Learned estimates of DFT results for materials that may not exist (not simulated directly).

| Compound | Space group | Functional | Double refraction |
|---|---|---|---|
| WHoO4Cl | C2/m | ML-r²SCAN | 0.10 |
| NaGaTe2 | Pna21 | ML-r2SCAN, of the electrons alone, at long wavelengths | 0.10 |
| Ca6N2Se3 | R-3c | ML-r²SCAN | 0.03 |
| Sn2MnCu4S7 | C2 | ML-HSE06 | 0.05 |
| V2HgO2F8 | P-1 | ML-r2SCAN and r2SCAN+rVV10 | 0.14 |
| Zr3Lu4O12 | R-3 | ML-HSE06 | 0.05 |
| In5Y3O12 | Ia-3d | ML-r2SCAN, of the electrons alone, at long wavelengths | 0.00 |
| Ca3TiZr2N6 | C2/m | ML-r²SCAN | 0.34 |
| Ag2TaNbO6 | P4mm | ML-HSE06 | 0.04 |
| Na9Ag3AsP3Se16 | Cm | ML-r²SCAN | 0.15 |
| Fe3GeO4F2 | Pnma | ML-r2SCAN+U and HSE06 | 0.04 |
| SnCoAgS4 | Imma | ML-r²SCAN | 0.11 |
| MoMnSe2S2 | Cmc21 | ML-HSE06+D3, of the electrons alone, at long wavelengths | 1.33 |
| CdMgSe2 | I-42d | ML-r2SCAN and r2SCAN+rVV10 | 0.01 |
| ZnCu2SiSSe3 | P1 | ML-r2SCANh, of the electrons alone, at long wavelengths | 0.07 |
| Np4B2Se6O25 | P-3 | ML-HSE06 | 0.06 |
| Al2Zn2BaN4 | Cm | ML-r2SCANh, of the electrons alone, at long wavelengths | 0.05 |
| AlLaTe3 | R-3c | ML-r2SCANh, of the electrons alone, at long wavelengths | 0.10 |
| Hg3Rb6I8Br4 | P2/c | ML-r2SCAN and r2SCAN+rVV10 | 0.09 |
| HfSi2O6 | C2/c | ML-r²SCAN | 0.04 |
| HgCs2SiTe4 | I-42m | ML-r2SCAN, of the electrons alone, at long wavelengths | 0.39 |
| MgTe5As4Se2 | P21/c | ML-r2SCAN and r2SCAN+rVV10 | 1.38 |
| AuHo2KSe4 | Cmcm | ML-r2SCAN and r2SCAN+rVV10 | 0.23 |
| Ba3B2O6 | R-3c | ML-r2SCAN, of the electrons alone, at long wavelengths | 0.10 |
| SnPb15O17 | Pmm2 | ML-HSE06 | 0.11 |
| CaAl2SiS6 | C2 | ML-r²SCAN | 0.07 |
| SnV2Br6 | P2221 | ML-r2SCAN and HSE06 | 0.11 |
| monoclinic double perovskite TaDySr2O6 | - | ML-HSE06 | 0.01 |
| BiNiLa3O7 | Aem2 | ML-HSE06 | 0.07 |
| Si2Ge2W6Se7S12 | C2/c | ML-r2SCAN and r2SCAN+rVV10 | 1.11 |
| NbScO4 | I41md | ML-PBEsol+U | 0.12 |
| ThLiO3 | R3c | ML-r2SCAN+U and HSE06 | 0.03 |